Machine-learning estimates, not calculations

According to ML-predicted r2SCAN+rVV10, ErMg(111) grown on Os(0001) has a work of separation per unit area of 3.71 J m-2.